Estimated by a model fitted to DFT

ML-predicted HSE run on zinc-blende SiC, Re–C defect pair (Re_Si–C_Si) finished: binding energy (positive if they attract) (between neutral defects) = 0.38 eV
ML-estimated HSE run on Si, Cl–Bi defect pair (Cl_i–Bi_Si) (remark: shallow levels aren't counted) finished: transition level above valence band (+2/0) = 0.61 eV